| crystal | symmetry | case | theory | remark | result |
|---|---|---|---|---|---|
| La12Mo11O36 | P-1 | - | ML-r2SCAN+U and HSE06 | - | low-frequency dielectric constant 23.3 |
| ZnO(0001)A covered by CaMg2N2(10-11), coincidence cell 2 | - | - | ML-r2SCAN+rVV10 with HSE06 band edges | - | valence band step from ZnO to CaMg2N2 1.50 eV |
| CuAu(101) on Ca-ended CaSnO3(010) (orthorhombic perovskite structure) | - | - | ML-r2SCAN+rVV10 with HSE06 band edges | - | electron barrier height 1.03 eV |
| ZnBeSe2 | Pna2_1 | aluminum at the zinc position | ML-r2SCAN with HSE06 band edges | further charges may be stable | (+/0) thermodynamic transition level above the valence band edge 3.24 eV |
| Ca3Ga2As4 | Pnnm | - | ML-r²SCAN | - | me* 0.206 m0 |
| ScF3 | P6_3/m | chromium at the scandium position | ML-r2SCAN with HSE06 band edges | further charges may be stable | acceptor ionization energy (0/-) 7.28 eV |
| InCuPt2 | P4/mmm | - | ML-PBEsol + spin-orbit coupling | - | resistivity ρ at 300 K 9.0 μΩ cm |
| BaB2TeO6 | R-3 | selenium at the tellurium position, defect formation energy minimized over growth conditions | ML-r2SCAN with HSE06 band edges | further charges may be stable | formation energy (EF = Eg/2) 0.28 eV |
| BiGa2Sc5 | I4/mcm | (001) face | an ML model of the study of adsorption in HSE06+D4 (starting from r2SCAN's structures) | - | ΔE_ads(OH) at the HSE06-D4 level -2.62 eV |
| In0.5625Al0.4375As0.25P0.75/In0.4375Al0.4375Ga0.125P interface, (001) orientation, at the in-plane lattice constant of InP | - | - | ML-HSE06 + spin-orbit coupling | this method failed a lab check | valence band step from In0.4375Al0.4375Ga0.125P to In0.5625Al0.4375As0.25P0.75 0.02 eV |
| HgSn4Cd3Al8Sb16 | I-4 | - | ML-r2SCAN+rVV10 | - | shear modulus μ 25.4 GPa |
| TlPdYb | P-62m | (11-21) face | an ML model of the study of adsorption in HSE06 (starting from r2SCAN's structures) | - | H adsorption energy (HSE06) -0.47 eV |
| Pt5Sc2SiB2 | P4/mbm | neutral missing boron atom, boron-rich environment | ML-r²SCAN | - | ΔEf -0.20 eV |
| AlAs1−xSbx (x = 0.125)/GaAs1−xPx (x = 0.1875) interface, (001) orientation, at the in-plane lattice constant of GaAs | - | - | ML-HSE06 + spin-orbit coupling | this method failed a lab check | conduction band step from AlAs0.875Sb0.125 to GaAs0.8125P0.1875 0.07 eV |
| In0.75Al0.25As0.1875P0.8125/InxAl1−xAs (x = 0.5625) interface, (001) orientation, at the in-plane lattice constant of GaAs | - | - | ML-HSE06 + spin-orbit coupling | this method failed a lab check | valence band step from In0.5625Al0.4375As to In0.75Al0.25As0.1875P0.8125 -0.33 eV |
| Zr2Au3Rh | P4/mmm | - | ML-r²SCAN | - | plasma frequency ωp 4.23 eV |
| Al3Ir2 | I4/mmm | (101) face | ML-RPBE | - | E_ads of OH (RPBE) -1.07 eV |
| Sn2Ir2LiGe2 | R-3m | - | ML-r²SCAN | - | resistivity ρ at 300 K 29.6 μΩ cm |
| LiInSe2 | P-3m1 | (10-11) surface, from the bulk band edges | ML-r²SCAN | - | E_vac − E_VBM 5.79 eV |
| ZnO/InxAl1−xN (x = 0.25) interface, (0001) orientation, at the in-plane lattice constant of GaN | - | - | ML-HSE06 + spin-orbit coupling | this method failed a lab check | conduction band step from ZnO to In0.25Al0.75N 0.46 eV |
| Sb(0001) contact to 1L-WSi2N4 | - | - | ML-r2SCAN+rVV10 with HSE06 band edges | this method failed a lab check | electron barrier height 1.22 eV |
| a-SiO2 covered by La3Si | - | - | ML-r²SCAN | a learned potential made the glass; this method failed a lab check | EWF 3.06 eV |
| ZrNi/CdSe(000-1) Schottky contact | - | - | ML-r²SCAN | - | interfacial energy σ -0.46 J m⁻² |
| TiRbSbO4 | P2_1/m | - | ML-r²SCAN | - | estimated Eg 3.55 eV |
| Er2Pt9Sb3 | C2/c | (011) surface | ML-r²SCAN | - | E_vac − EF 4.57 eV |
| Ti2OIn | I4/mmm | - | ML-r²SCAN | - | shear modulus μ 60 GPa |
| amorphous Nb-K-O (cation ratio Nb:K = 54:46) | - | - | ML-r²SCAN | a learned potential made the glass | total dielectric constant (electronic + ionic) 13.0 |
| Y6CTe2 | P2_1/c | (10-1) face | ML-r²SCAN | - | Cl adsorption energy (r2SCAN) -3.42 eV |
| Li3NbO4(100) covered by Ba2ZnAs2(110) | - | - | ML-r2SCAN+rVV10 with HSE06 band edges | - | valence band step from Li3NbO4 to Ba2ZnAs2 4.34 eV |
| Th4ZnN3 | Cmcm | - | ML-r²SCAN | - | estimated Eg 0.00 eV |
| a-HfO2 covered by BeMn | - | - | ML-r²SCAN | a learned potential made the glass; this method failed a lab check | EWF 3.69 eV |
| Pd3Al2La12C7 | Amm2 | - | ML-r²SCAN | - | plasma frequency ωp 1.74 eV |